Surrogate-model predictions

When Cl at an interstitial site neighboring substitutional Au in diamond cubic silicon [Fd3̄m] is calculated with surrogate HSE06 (remark: shallow levels aren't counted), the (-1/0) defect level above the top of the valence band is 0.88 eV.
We ran ML-predicted HSE06 on H at an interstitial site neighboring a Be substitutional on Ge in rutile germania [P4₂/mnm] (remark: shallow levels aren't counted) and found that its (0/+1) defect level above the top of the valence band is 0.52 eV.
We ran ML-HSE06 on a Cl substitutional on O neighboring a B substitutional on Al in alpha-aluminum oxide [R3̄c] (remark: shallow levels aren't counted) and found that its (+2/+3) defect level above the top of the valence band is 0.07 eV.
We ran surrogate HSE06 on a P substitutional on N neighboring a Cl substitutional on N in wurtzite gallium(III) nitride (remark: shallow levels aren't counted) and found that its (0/+2) defect level above the top of the valence band is 2.99 eV.
When H at an interstitial site neighboring a Zn substitutional on W in 2H-tungsten diselenide is calculated with estimated HSE06 (remark: shallow levels aren't counted), the (-3/-1) defect level above the top of the valence band is 1.18 eV.
When Ba on Al's site next to Sn on Al's site in wurtzite AlN [P63mc] is calculated with ML-estimated HSE06 (remark: shallow levels aren't counted), the (0/+1) defect level above the top of the valence band is 1.18 eV.
When a Ga substitutional on O neighboring a Fe substitutional on Hf in hafnon (hafnium orthosilicate) is calculated with ML-HSE06 (remark: shallow levels aren't counted), the (-5/-4) defect level above the top of the valence band is 6.59 eV.
When N at an interstitial site neighboring a B substitutional on Zr in monoclinic zirconium dioxide [P2₁/c] is calculated with ML-predicted HSE06 (remark: shallow levels aren't counted), the (+1/+2) defect level above the top of the valence band is 1.69 eV.
When an Y substitutional on Si neighboring a Ga substitutional on Si in sinoite (disilicon dinitride oxide) is calculated with surrogate HSE06 (remark: shallow levels aren't counted), the (-1/0) defect level above the top of the valence band is 1.2 eV.
We ran estimated HSE06 on a Sn substitutional on Hf neighboring a Lu substitutional on Hf in baddeleyite-type hafnia (remark: shallow levels aren't counted) and found that its (-3/-1) defect level above the top of the valence band is 4.73 eV.
When vanadium at an interstitial site neighboring a Sb substitutional on C in 4H-silicon carbide is calculated with ML-predicted HSE06 (remark: shallow levels aren't counted), the (+2/+3) defect level above the top of the valence band is 0.91 eV.
When Li at an interstitial site neighboring Co at an interstitial site in cubic boron arsenide [F4̄3m] is calculated with estimated HSE06 (remark: shallow levels aren't counted), the (0/+1) defect level above the top of the valence band is 1.67 eV.